compound & space group & theory & d(log moment)/d(log volume) \\
\hline
Ca$_2$RuAuN & #123 & ML-r²SCAN & 3.2 \\